Zr5Mo3N (21-32) surface [P63/mcm, #193] | ML-r2SCAN | work function: 3.5 eV
Ti2AlC2Bi (0001) surface [P63/mmc, #194] | ML-r2SCAN | work function: 4.6 eV